Crystal  Space group  System  Functional  Remark  Result
orthorhombic O3W  Pbcn  Si replacing W, in the growth that favours it most  ML-r2SCAN with HSE06 band edges  further charges may be stable  defect formation energy with EF halfway between the VBM and CBM 3.00 eV
tetragonal Fe5Se5Ta4  I-4  F replacing Se, in the growth that favours it most  ML-r2SCAN with HSE06 band edges  further charges may be stable  defect formation energy with EF halfway between the VBM and CBM 2.86 eV
triclinic ordered CdS0.5Se0.5  P-1  S-on-Cd antisite, in the growth that favours it most  ML-r2SCAN+rVV10 with HSE06 band edges  further charges may be stable  defect formation energy with EF halfway between the VBM and CBM 2.03 eV
orthorhombic Mg3O2Se  Immm  Mg self-interstitial, in the growth that favours it most  ML-r2SCAN with HSE06 band edges  further charges may be stable  defect formation energy with EF halfway between the VBM and CBM 3.99 eV
tetragonal ordered Cd0.5Zn0.5Te  I-42d  interstitial Li atom, in the growth that favours it most  ML-r2SCAN+rVV10 with HSE06 band edges  further charges may be stable  defect formation energy with EF halfway between the VBM and CBM 0.45 eV
cubic GeHf3O8  P-43m  F replacing O, in the growth that favours it most  ML-r2SCAN with HSE06 band edges  further charges may be stable  defect formation energy with EF halfway between the VBM and CBM 0.28 eV
rhombohedral As2Ca2Mg2Se  R-3m  Pt replacing As  an ML model of the study of a defect (r2SCAN, against HSE06's band edges)  further charges may be stable  energy of formation of the defect with the Fermi energy at the gap centre, in the growth limit that favours it 1.41 eV
Cu2CdGeSe2S2  C2  Sb on Ge's site, in the growth that favours it most  ML-r2SCAN with HSE06 band edges  further charges may be stable  defect formation energy with EF halfway between the VBM and CBM 1.20 eV
monoclinic As2Bi6HfO16  C2  interstitial H atom, in the growth that favours it most  ML-r2SCAN with HSE06 band edges  further charges may be stable  defect formation energy with EF halfway between the VBM and CBM 0.24 eV
orthorhombic La2O6W  P2_12_12_1  Hf replacing La, in the growth that favours it most  ML-r2SCAN with HSE06 band edges  further charges may be stable  defect formation energy with EF halfway between the VBM and CBM -0.33 eV
Al2AsP  P3m1  Ge on P's site, in the growth that favours it most  ML-r2SCAN with HSE06 band edges  further charges may be stable  defect formation energy with EF halfway between the VBM and CBM 0.72 eV
AlSiO3  P-31m  F on O's site, in the growth that favours it most  ML-r2SCAN with HSE06 band edges  further charges may be stable  defect formation energy with EF halfway between the VBM and CBM 1.78 eV
MgHfN2  I41/amd  In on Hf's site  an ML model of the study of a defect (r2SCAN, against HSE06's band edges)  further charges may be stable  energy of formation of the defect with the Fermi energy at the gap centre, in the growth limit that favours it 1.97 eV
TlPt2Se3  P-3m1  F on Se's site, in the growth that favours it most  ML-r2SCAN with HSE06 band edges  further charges may be stable  defect formation energy with EF halfway between the VBM and CBM 1.55 eV
Ga2ScAlO6  P21/c  Sc vacancy, in the growth that favours it most  ML-r2SCAN with HSE06 band edges  further charges may be stable  defect formation energy with EF halfway between the VBM and CBM 2.49 eV
tetragonal AgInTe2  I-42d  Ho replacing Ag, in the growth that favours it most  ML-r2SCAN+rVV10 with HSE06 band edges  further charges may be stable  defect formation energy with EF halfway between the VBM and CBM 1.82 eV
tetragonal Ca3Ga2Te6  I4/mmm  interstitial Co atom  an ML model of the study of a defect (r2SCAN, against HSE06's band edges, with one trapped carrier's self-interaction removed)  further charges may be stable  energy of formation of the defect with the Fermi energy at the gap centre, in the growth limit that favours it 1.03 eV
rhombohedral AgCl6CuRe  R3  Mg replacing Cu  an ML model of the study of a defect (r2SCAN+rVV10, against HSE06's band edges)  further charges may be stable  energy of formation of the defect with the Fermi energy at the gap centre, in the growth limit that favours it 0.93 eV
MgBe3S4  R3m  Mg on S's site, in the growth that favours it most  ML-r2SCAN with HSE06 band edges  further charges may be stable  defect formation energy with EF halfway between the VBM and CBM 2.38 eV
Y6Si4Ge2O21  P21/c  Pr on Y's site, in the growth that favours it most  ML-r2SCAN with HSE06 band edges  further charges may be stable  defect formation energy with EF halfway between the VBM and CBM 0.07 eV
ZnSiAsP  Cc  As vacancy, in the growth that favours it most  ML-r2SCAN with HSE06 band edges  further charges may be stable  defect formation energy with EF halfway between the VBM and CBM 2.61 eV
Gd2Si2O7  P1  O vacancy, in the growth that favours it most  ML-r2SCAN with HSE06 band edges  further charges may be stable  defect formation energy with EF halfway between the VBM and CBM 0.73 eV
triclinic Bi2Cs2NpS13W3  P-1  Eu replacing Cs, in the growth that favours it most  ML-r2SCAN+rVV10 with HSE06 band edges  further charges may be stable  defect formation energy with EF halfway between the VBM and CBM 0.68 eV
antifluorite CMg2  -  interstitial Na atom  an ML model of the study of a defect (r2SCAN, against HSE06's band edges)  further charges may be stable  energy of formation of the defect with the Fermi energy at the gap centre, in the growth limit that favours it 2.84 eV
cubic BeSe  F-43m  As replacing Se  an ML model of the study of a defect (r2SCAN+rVV10, against HSE06's band edges, with one trapped carrier's self-interaction removed)  further charges may be stable  energy of formation of the defect with the Fermi energy at the gap centre, in the growth limit that favours it 0.47 eV
orthorhombic Al2O5Sr2  Ima2  Na replacing Al  an ML model of the study of a defect (r2SCAN, against HSE06's band edges, with one trapped carrier's self-interaction removed)  further charges may be stable  energy of formation of the defect with the Fermi energy at the gap centre, in the growth limit that favours it -0.37 eV
HfZrO4  P-4m2  N on O's site, in the growth that favours it most  ML-r2SCAN with HSE06 band edges  further charges may be stable  defect formation energy with EF halfway between the VBM and CBM 1.16 eV
ZrSiO4  I41/a  Gd on Zr's site, in the growth that favours it most  ML-r2SCAN with HSE06 band edges  further charges may be stable  defect formation energy with EF halfway between the VBM and CBM -0.62 eV
monoclinic CaGa4O7  C2/c  Si replacing Ga, in the growth that favours it most  ML-r2SCAN with HSE06 band edges  further charges may be stable  defect formation energy with EF halfway between the VBM and CBM -0.93 eV
monoclinic N2NaNb  P2_1/c  Ca replacing Nb, in the growth that favours it most  ML-r2SCAN with HSE06 band edges  further charges may be stable  defect formation energy with EF halfway between the VBM and CBM 3.26 eV
monoclinic GeO7Ta2  Cm  Ta-on-Ge antisite, in the growth that favours it most  ML-r2SCAN with HSE06 band edges  further charges may be stable  defect formation energy with EF halfway between the VBM and CBM -0.63 eV
tetragonal ordered CdSn0.5Si0.5Sb2  I-4  interstitial H atom, in the growth that favours it most  ML-r2SCAN with HSE06 band edges  further charges may be stable  defect formation energy with EF halfway between the VBM and CBM 1.52 eV